Surrogate-model predictions

{"compound": "rutile GeO2", "system": "Al_Ge-Sr_Ge complex", "method": "ML-HSE06", "binding energy of the complex (Al_Ge′ + Sr_Ge′′ → (Al_Ge–Sr_Ge)′′′, positive = bound) [eV]": -0.74}
{"compound": "A-La2O3", "system": "Br_O-Ca_La complex", "method": "ML-HSE06", "remark": "shallow levels aren't counted", "(0/2+) defect level above the top of the valence band [eV]": 0.73}
{"compound": "3C-SiC", "system": "vacancy-mediated niobium diffusion on the carbon sublattice, +1 charge state", "method": "surrogate r2SCAN", "migration barrier [eV]": 5.91}
{"compound": "InGaZnO4", "space_group": "P2/m, no. 10", "system": "Nb_Zn-O_i complex, ordered alloy", "method": "surrogate HSE06", "remark": "shallow levels aren't counted", "(+/3+) defect level above the top of the valence band [eV]": 1.42}